Estimated by a model fitted to DFT

1. hexagonal NbN(10-12) deposited on NiAs-type RhTe(10-10): estimated r2SCAN+rVV10 work per unit area to separate the interface into two free surfaces 3.1 J/m^2
2. CsCl-type TmTl(110) deposited on orthorhombic Ca2Si(011): estimated r2SCAN+rVV10 (remark: this method failed a lab check: work of separation) work per unit area to separate the interface into two free surfaces 1.38 J/m^2
3. tetragonal V5Si3(110) deposited on tetragonal HgCdTe2(001) [zincblende (100)]: estimated r2SCAN+rVV10 (remark: this method failed a lab check: work of separation) work per unit area to separate the interface into two free surfaces 2.16 J/m^2
4. tetragonal AlGaAs2(001) [zincblende (100)] deposited on orthorhombic Bi2TeO6(110): estimated r2SCAN+rVV10 work per unit area to separate the interface into two free surfaces 1.44 J/m^2
5. rhombohedral Ti5Al2C3(0001) deposited on hexagonal ZrB2(10-11): estimated r2SCAN+rVV10 work per unit area to separate the interface into two free surfaces 3.87 J/m^2
6. trigonal SrMg2N2(0001) deposited on stannite Cu2CdGeTe4(001): estimated r2SCAN+rVV10 work per unit area to separate the interface into two free surfaces 0.87 J/m^2
7. Pm-3m ScPt(110) on Im-3m Nb(110): estimated r2SCAN+rVV10 work per unit area to separate the interface into two free surfaces 3.66 J/m^2
8. Hf-terminated HfB2(0001) (aluminium diboride type)/La(001) interface: estimated r2SCAN+rVV10 (remark: this method has passed no lab check, and failed one on pairs that react) reversible work per unit area to separate the interface into two free surfaces 2.6 J/m^2
9. orthorhombic Ti3B4(001) deposited on tetragonal TiSb2(110): estimated r2SCAN+rVV10 work per unit area to separate the interface into two free surfaces 2.46 J/m^2
10. R-3m CsICl2(10-11) on I222 Ag2BaSnS4(010): estimated r2SCAN+rVV10 work per unit area to separate the interface into two free surfaces 0.5 J/m^2
11. hexagonal Mg(10-11) deposited on cubic LaPb3(100): estimated r2SCAN+rVV10 work per unit area to separate the interface into two free surfaces 1.23 J/m^2
12. hexagonal AlB2(0001) deposited on trigonal Ti3O(0001): estimated r2SCAN+rVV10 work per unit area to separate the interface into two free surfaces 7.16 J/m^2
13. cubic LaSn3(100) deposited on orthorhombic Ba2ZnAs2(010): estimated r2SCAN+rVV10 (remark: this method failed a lab check: work of separation) work per unit area to separate the interface into two free surfaces 1.08 J/m^2
14. orthorhombic GaO2H(100) deposited on rhombohedral Bi2Te2Se(0001): estimated r2SCAN+rVV10 work per unit area to separate the interface into two free surfaces 0.23 J/m^2
15. LiAlO2(100) (γ-LiAlO2 type)/Ga(010) interface: estimated r2SCAN+rVV10 (remark: this method failed a lab check: a work of adhesion's change between two substrates) reversible work per unit area to separate the interface into two free surfaces 0.35 J/m^2
16. Ni2Si(100) (Co2Si type)/CoAl(110) interface: estimated r2SCAN+rVV10 (remark: this method has passed no lab check, and failed one on pairs that react) reversible work per unit area to separate the interface into two free surfaces 3.78 J/m^2
17. tetragonal Ba2SnO4(001) deposited on rock-salt NdN(100): estimated r2SCAN+rVV10 work per unit area to separate the interface into two free surfaces 0.69 J/m^2
18. orthorhombic PdS2(001) deposited on orthorhombic SrBi2Ta2O9(100): estimated r2SCAN+rVV10 work per unit area to separate the interface into two free surfaces 0.4 J/m^2
19. MoSi2(001) (molybdenum disilicide type)/Pb(001) interface: estimated r2SCAN+rVV10 (remark: this method has passed no lab check, and failed one on pairs that react) reversible work per unit area to separate the interface into two free surfaces 1.42 J/m^2
20. F-43m GaAs(100) on F-43m LiAlSi(100): estimated r2SCAN+rVV10 work per unit area to separate the interface into two free surfaces 2.84 J/m^2
21. fcc Ac(100) deposited on β-YSF(10-10): estimated r2SCAN+rVV10 (remark: this method failed a lab check: work of separation) work per unit area to separate the interface into two free surfaces 1.07 J/m^2
22. cubic CoAl(110) deposited on hexagonal NbN(10-11): estimated r2SCAN+rVV10 work per unit area to separate the interface into two free surfaces 3.69 J/m^2
23. pyrite-type PdSb2(111) deposited on hexagonal MgB2(0001): estimated r2SCAN+rVV10 work per unit area to separate the interface into two free surfaces 2.6 J/m^2
24. MoN(10−10) (δ-MoN type)/V(110) interface: estimated r2SCAN+rVV10 (remark: this method has passed no lab check, and failed one on pairs that react) reversible work per unit area to separate the interface into two free surfaces 5.14 J/m^2
25. BaO-terminated BaTiO3(001) (cubic perovskite type)/Na(110) interface: estimated r2SCAN+rVV10 (remark: this method failed a lab check: a work of adhesion's change between two substrates) reversible work per unit area to separate the interface into two free surfaces 0.35 J/m^2
26. tetragonal Ti4O5(001) deposited on hexagonal Hf(10-10): estimated r2SCAN+rVV10 work per unit area to separate the interface into two free surfaces 2.85 J/m^2
27. rhombohedral ZnSnF6(11-20) deposited on orthorhombic PbO(100): estimated r2SCAN+rVV10 work per unit area to separate the interface into two free surfaces 0.39 J/m^2
28. P42/n Zr3Ge(100) on F-43m ZnS(100): estimated r2SCAN+rVV10 (remark: this method failed a lab check: work of separation) work per unit area to separate the interface into two free surfaces 2.36 J/m^2
29. rhombohedral RbTbS2(10-14) deposited on tetragonal Sm2O2Te(103): estimated r2SCAN+rVV10 work per unit area to separate the interface into two free surfaces 0.87 J/m^2
30. L12 Ni3Si(100) deposited on tetragonal Zr9S2(001): estimated r2SCAN+rVV10 work per unit area to separate the interface into two free surfaces 4.57 J/m^2
31. orthorhombic AlTaO4(010) deposited on cubic GaN(110): estimated r2SCAN+rVV10 work per unit area to separate the interface into two free surfaces 1.66 J/m^2
32. hexagonal WC(10-11) deposited on cubic TmMg(110): estimated r2SCAN+rVV10 work per unit area to separate the interface into two free surfaces 3.34 J/m^2